These calculated values have been blurred a little, so none is exact.

For the metastable transition level above valence band (+3/+2) for a pair made of an interstitial hydrogen atom and an oxygen vacancy defect in polar orthorhombic HfO2 (No. 29), the approximate DFT-r2SCAN value is 2.75 eV.
Approximate HSE06 with spin–orbit coupling puts the hole barrier from the first layer into the second for a ZnSe/Hg0.0625Zn0.9375S0.5625Te0.4375 heterostructure on GaAs(001) at about -0.7 eV.
The table lists the approximate r2SCAN+rVV10 with HSE06 band edges electron barrier from the lower sheet into the upper for the 2D heterostructure W0.75Mo0.25Te2/PtTeSe as 0.93 eV.
Approximate HSE06 with spin–orbit coupling | the C-on-Si defect in atomic layer 3 (site 2, next to 4 Si atoms) of the Si/amorphous Ti0.50Si0.50 junction, sample 26 | segregation energy from the bulk | about -0.42 eV
The energy relative to the main interface site (as an interstitial, in the interior of InP) obtained with approximate DFT-r2SCAN for Cu as an interstitial at the interface of In0.5Ga0.5As on InP(001) (1.43×10¹⁴ per cm²) is about 0.0 eV.
The approximate DFT-HSE06 data give the binding energy (positive if they attract) (between neutral defects) for a pair made of scandium at the hafnium position and barium at the hafnium position in monoclinic HfO2 (remark: the host may rearrange around Ba_Hf–Sc_Hf(0); the host may rearrange around Ba_Hf(0)) as 0.86 eV.
